formula & symmetry & method & result \\
\hline
Ba3TiO5 (101) & P2_1, monoclinic & ML-DFT (r2SCAN) & valence band maximum below the vacuum level 4.1 eV \\
Sb2TeS2 & R-3m, rhombohedral & ML-HSE06, on the structure from r2SCAN+rVV10 & ε∞ (HSE06) 20 \\